Estimates, from a fitted model

Columns: ML-estimated Debye temperature θ_D [K]; ML-estimated melting temperature [K]
BiMnNi | 227 1100
CdNiS2 | 267 1200
Ni2PClO4 | 457 1500
Cr2Ni0.9Cu0.1C | 511 1600
YbFeSn | 228 1300
VGa3.3Al0.7 | 361 1000
BOCl (P4/nmm) | 255 400
PdPb | 168 960